| crystal | theory | remark | predicted Tauc gap [eV] |
|---|---|---|---|
| amorphous Sb17Te23Se52S8 | ML-r2SCAN with HSE06's shift | a learned potential made the glass; this method failed a lab check | 0.93 |
| amorphous Zr₀.₅₈La₀.₃₂Ti₀.₀₅Ga₀.₀₅Ox | ML-r2SCAN with HSE06's shift | a learned potential made the glass; this method failed a lab check | 4.90 |
| amorphous Ti₀.₄₁Si₀.₃₉La₀.₂Ox | ML-r2SCAN with HSE06's shift | a learned potential made the glass; this method failed a lab check | 4.44 |
| amorphous Sn39Te51Si10 | ML-r2SCAN with HSE06's shift | a learned potential made the glass; this method failed a lab check | 0.56 |
| amorphous Fe50B28Si13Ca9 oxide | ML-r2SCAN with HSE06's shift | a learned potential made the glass; this method failed a lab check | 4.29 |
| amorphous Sb39Te17Se44 | ML-r2SCAN with HSE06's shift | a learned potential made the glass; this method failed a lab check | 1.07 |
| amorphous Hf₀.₅₅La₀.₄Te₀.₀₅Ox | ML-r2SCAN with HSE06's shift | a learned potential made the glass; this method failed a lab check | 4.83 |
| amorphous Pb₀.₅₂Zr₀.₄₈Ox | ML-r2SCAN with HSE06's shift | a learned potential made the glass; this method failed a lab check | 3.09 |